{"compound": "Ag4Au3Sn", "space_group": "P2/m", "method": "ML-r2SCAN", "heat of formation [eV per atom]": -0.03}
{"compound": "Ba3NaCu3Pd2", "space_group": "Fm-3m", "method": "ML-LDA", "heat of formation [eV per atom]": -0.12}
{"compound": "Ti2In4FeSn5", "space_group": "I4/mmm", "method": "ML-r2SCAN", "heat of formation [eV per atom]": -0.04}
{"compound": "Hf5Zr10Al8Sn4Pd6", "space_group": "I4/mmm", "method": "ML-r2SCAN", "heat of formation [eV per atom]": -0.69}
{"compound": "HfPtZn2", "space_group": "Cmcm", "method": "ML-r2SCAN", "heat of formation [eV per atom]": -0.64}
{"compound": "LaTh6P5Se8", "space_group": "I-43d", "method": "ML-HSE06", "heat of formation [eV per atom]": -1.81}
{"compound": "Ca2Pd2Cu", "space_group": "Immm", "method": "ML-r2SCAN", "heat of formation [eV per atom]": -0.56}
{"compound": "ErCo2Mg2", "space_group": "P-43m", "method": "ML-r2SCAN", "heat of formation [eV per atom]": 0.04}
{"compound": "CsCaNi4P4", "space_group": "P4/mmm", "method": "ML-r2SCAN", "heat of formation [eV per atom]": -0.74}
{"compound": "La2Ir3Sn", "space_group": "R-3m", "method": "ML-r2SCAN", "heat of formation [eV per atom]": -0.70}
{"compound": "YScMg6", "space_group": "P-43m", "method": "ML-r2SCAN", "heat of formation [eV per atom]": -0.03}
{"compound": "Sr2Ti9CuTe7", "space_group": "C2/m", "method": "ML-r2SCAN", "heat of formation [eV per atom]": -0.83}
{"compound": "LaBiWO6", "space_group": "P-31c", "method": "ML-r2SCAN", "heat of formation [eV per atom]": -2.47}
{"compound": "La3In6Ge5", "space_group": "Cmcm", "method": "ML-r2SCAN", "heat of formation [eV per atom]": -0.48}
{"compound": "Y4Ni3Cu", "space_group": "Pm", "method": "ML-r2SCAN", "heat of formation [eV per atom]": -0.34}
{"compound": "Sc3ZnC", "space_group": "Imma", "method": "ML-r2SCAN", "heat of formation [eV per atom]": -0.52}
{"compound": "Ba2NiRhO6", "space_group": "Fm-3m", "method": "ML-r2SCAN+U", "heat of formation [eV per atom]": -1.87}
{"compound": "BaRhGa2", "space_group": "R3m", "method": "ML-r2SCAN", "heat of formation [eV per atom]": -0.63}
{"compound": "Rb3UMoPb2Se9", "space_group": "Pbcm", "method": "ML-r2SCAN+rVV10", "heat of formation [eV per atom]": -1.04}
{"compound": "Sr2OsH6", "space_group": "Fm-3m", "method": "ML-r2SCAN", "heat of formation [eV per atom]": -0.70}
{"compound": "Ba2LaMoO6", "space_group": "C2/m", "method": "ML-r2SCAN", "heat of formation [eV per atom]": -2.98}
{"compound": "Sr4BiBr3", "space_group": "Cmmm", "method": "ML-r2SCAN+rVV10", "heat of formation [eV per atom]": -1.71}
{"compound": "ScAu2Zn2", "space_group": "C2/m", "method": "ML-r2SCAN", "heat of formation [eV per atom]": -0.51}
{"compound": "Y3InSiPbS9", "space_group": "P2_12_12_1", "method": "ML-r2SCAN", "heat of formation [eV per atom]": -1.57}